Approximate values: calculated results with some random noise added.

With approximate r2SCAN (VASP, relaxed), the n-SBH change for substitutional In on Si site 1 (3 Ti and 3 Si neighbors) in layer 1 of the a-Ti0.50Si0.50/Si interface (sample 11) is about 0.05 eV.
In the case of the gallium impurity occupying silicon site 1 in plane 3, surrounded by 4 Si, at an amorphous Ti0.50Si0.50 contact on silicon (sample 11), the n-SBH change from approximate HSE06+SOC is 0.26 eV.
In approximate r2SCAN (VASP, relaxed, spin orbit: False), the n-SBH change associated with Sn_Si in the film at the a-Zr0.50Si0.50/Si interface (sample 2, site 3, neighbors: 6 Zr, 3 Si) is 0.0 eV.
Based on approximate r2SCAN (VASP, relaxed, cells: 2, spin orbit: False), the n-SBH change for In for Ge in plane 3 (site 4, with 1 Ti, 1 Ge and 3 Si as neighbours) at a contact of amorphous Ti0.33(Si,Ge)0.67 on Si0.5Ge0.5, sample 4 is estimated at 0.58 eV.
Next is the Se-doped a-Ti0.50(Si,Ge)0.50/Si0.5Ge0.5 contact (wide-cell sample 3, dopant on Ge site 8 in plane 5, with 1 Ge and 3 Si neighbors), where approximate r2SCAN (VASP, relaxed, k points: 3) puts the n-SBH change at -0.6 eV.
Here the n-SBH change for S for Ge in plane 3 (site 3, with 3 Ge and 1 Si as neighbours) at a contact of amorphous Ti0.33(Si,Ge)0.67 on Si0.5Ge0.5, sample 4 is given by approximate r2SCAN (VASP, relaxed) as about -0.17 eV.
Approximate r2SCAN (VASP, relaxed, k points: 3) n-SBH change for silicon contacted by amorphous Ti0.50Si0.50 (wide sample 6) with As in place of Si at site 6 of plane 4 (4 neighboring Si atoms): -0.28 eV.
[approximate r2SCAN (Ansatz, on VASP's structure)] The n-SBH change for Ga_Si in the film at the a-Ti0.50Si0.50/Si interface (sample 6, site 5, neighbors: 6 Ti, 2 Si) is about 0.1 eV.
If you need the n-SBH change for silicon contacted by amorphous Ti0.50Si0.50 (wide sample 1) with P in place of Si at site 1 of plane 3 (4 neighboring Si atoms), approximate HSE06 (Ansatz, unrelaxed) gives -0.18 eV.
Next is Ga for Si in plane 4 (site 1, with 4 Si as neighbours) at a contact of amorphous Zr0.50Si0.50 on Si, sample 1, where approximate r2SCAN (VASP, relaxed, k points: 6) puts the n-SBH change at 0.59 eV.
The entry for a-Ti0.62(Si,Ge)0.38/Si0.5Ge0.5 (contact sample 1, dopant: B on Ge, plane 2, site 3, NN: 2 Ge, 2 Si) records the approximate HSE06+SOC n-SBH change as about 0.56 eV.
Note on the C dopant in a void of the amorphous Ti0.50Si0.50 contact layer on Si (sample 8, site 2, no neighboring atoms): n-SBH change with approximate r2SCAN (VASP, relaxed) is about -0.16 eV.
What does approximate r2SCAN (VASP, relaxed) give for the n-SBH change of the arsenic impurity occupying silicon site 1 in plane 4, surrounded by 4 Si, at an amorphous Pt0.50Si0.50 contact on silicon (sample 3)? -0.97 eV.
When the carbon impurity occupying silicon site 3 in plane 3, surrounded by 4 Si, at an amorphous Ti0.50Si0.50 contact on silicon (sample 7) is treated with approximate HSE06+SOC, the n-SBH change is about 0.10 eV.
The approximate r2SCAN (Ansatz, unrelaxed, k points: 2) n-SBH change for the boron impurity occupying silicon site 1 in plane 1, surrounded by 4 Si, at an amorphous Ni0.50Si0.50 contact on silicon (sample 3) is 0.1 eV.
The n-SBH change for the antimony impurity occupying silicon site 1 in plane 2, surrounded by 4 Si, at an amorphous Mo0.33Si0.67 contact on silicon (sample 4), according to approximate r2SCAN (VASP, relaxed, cells: 2, spin orbit: False), is about -0.16 eV.
Going by approximate r2SCAN (Ansatz, on VASP's structure), the n-SBH change for the As-doped a-Ti0.50(Si,Ge)0.50/Si0.5Ge0.5 contact (wide-cell sample 6, dopant on Ge site 6 in plane 4, with 2 Ge and 2 Si neighbors) should be -0.6 eV.
For the boron impurity occupying silicon site 1 in plane 3, surrounded by 4 Si, at an amorphous Ti0.50Si0.50 contact on silicon (sample 5), the n-SBH change at the approximate HSE06+SOC level of theory is 0.3 eV.
